A fitted model's guesses for materials that may not exist.

* GaAs1−xSbx (x = 0.6875)/InxGa1−xAs (x = 0.1875) heterojunction (substrate: InP(001)): ML-HSE06 with spin–orbit coupling (remark: this method failed a lab check) CBO (second layer relative to the first layer) -0.48 eV
* MgS1−xSex (x = 0.4375)/ZnxCd1−xS (x = 0.375) heterojunction (substrate: MgS(001)): ML-HSE06 with spin–orbit coupling (remark: this method failed a lab check) CBO (second layer relative to the first layer) -1.04 eV
* GaAs1−xSbx (x = 0.5)/In0.375Al0.625As0.9375P0.0625 heterojunction (substrate: InP(001)): ML-HSE06 with spin–orbit coupling (remark: this method failed a lab check) CBO (second layer relative to the first layer) 0.22 eV
* ZnxCd1−xSe (x = 0.5)/GaAs heterojunction (substrate: GaAs(001)): ML-HSE06 with spin–orbit coupling (remark: this method failed a lab check) CBO (second layer relative to the first layer) 0.31 eV